cubic HfN (100)/trigonal SnS2 (0001), lattice match 2 by ML-r2SCAN+rVV10 (remark: this method failed a lab check) => work of separation 2.21 J m⁻²
Zn (0001) in contact with γ-LiAlO2-type LiAlO2 (100) by ML-r2SCAN+rVV10 with HSE06 band edges => n-type Schottky barrier 2.31 eV
SrFe2As2 (space group P4/mmm), (102) surface by ML-r2SCAN => electron work function 3.71 eV
Sc2Se2S (space group No. 12), interstitial Na (Na_i) by an ML model of the study of a defect (r2SCAN, against HSE06's band edges) (remark: further charges may be stable) => ΔEf of the defect at midgap under optimal growth conditions for its formation -0.33 eV
SrCuSi2AgTe5 (space group No. 148) by ML-r2SCAN => electronic contribution to the dielectric constant 9.1
Ag (110) contact to 1L MoSi2N4 by ML-r2SCAN+rVV10 => unrelaxed separation energy per unit area 0.43 J m⁻²
In0.1875Ga0.8125As/ZnTe on Al0.6875Ga0.3125As(001) by ML-HSE06 + spin-orbit coupling (remark: this method failed a lab check) => electron barrier from In0.1875Ga0.8125As into ZnTe 0.84 eV
CdIn2Te3Se (space group No. 199) by ML-r2SCAN and r2SCAN+rVV10 => electronic contribution to the dielectric constant 8.0
tantalum dinitride (space group No. 191) by ML-r2SCAN => αV/3 at 300 K 5.4 ppm/K
Zn0.8125Cd0.1875Se/Zn0.5625Mg0.4375S0.75Se0.25 on AlP0.3125Sb0.6875(001) by ML-HSE06 + spin-orbit coupling (remark: this method failed a lab check) => hole barrier from Zn0.8125Cd0.1875Se into Zn0.5625Mg0.4375S0.75Se0.25 0.58 eV
glassy Sr22Si14.5La5O58.5 by ML-r2SCAN (remark: a learned potential made the glass) => predicted gap with tail states 4.02 eV
KCdNi2(BO3)2F (space group No. 163) by ML-r2SCAN => electronic contribution to the dielectric constant 3.22
MgZr2O5 (space group No. 63), Mg diffusing interstitially, ion charge: 2, path: the easiest by ML-HSE06 on a learned potential's paths => migration energy ΔEm 1.30 eV
Ni (001) in contact with rock salt-type ZrC (001) by ML-r2SCAN+rVV10 (remark: this method failed a lab check) => work of separation 3.31 J m⁻²
Ta (space group Im-3m), dilute Si solute by ML-r2SCAN => impurity solution energy relative to its pure element -0.68 eV
groatite (NaCaMn2(HPO4)2(PO4)) by ML-r2SCAN+U => me* 0.50 m_e